1. trigonal boria-type B<sub>2</sub>O<sub>3</sub>(01−11) with a Pb(111) overlayer: ML-r2SCAN+rVV10 (remark: this method failed a lab check) separation work 0.22 J m-2
2. Nb(110) on Nb2O5(110) (B-type pentoxide structure): ML-r2SCAN+rVV10 (remark: this method failed a lab check) separation work 2.45 J m-2
3. fluorite-type NiSi<sub>2</sub>(110) with a TiN(001) overlayer: ML-r2SCAN+rVV10 (remark: this method failed a lab check) separation work 1.54 J m-2
4. Rh(001) on WO2(111) (tugarinovite structure): ML-r2SCAN+rVV10 (remark: this method failed a lab check) separation work 2.59 J m-2
5. α-MoB-type WB(112) with a Mo(110) overlayer: ML-r2SCAN+rVV10 (remark: this method failed a lab check) separation work 5.06 J m-2
6. rock salt-type LiF(110) with a Rh(001) overlayer: ML-r2SCAN+rVV10 (remark: this method failed a lab check) separation work 0.71 J m-2
7. B-terminated aluminium diboride-type TiB<sub>2</sub>(0001) with a Ni(001) overlayer: ML-r2SCAN+rVV10 (remark: this method failed a lab check) separation work 5.51 J m-2
8. Pd(001) on WO3(001) (monoclinic tungsten trioxide structure): ML-r2SCAN+rVV10 (remark: this method failed a lab check) separation work 0.75 J m-2